Estimated by a model fitted to DFT

Compound & Method & Ideal work of separation [J/m^2] \\
\hline
P63mc MoN(11-20) on Pm-3m TaIr3(111) & estimated r²SCAN+rVV10 & 4.47 \\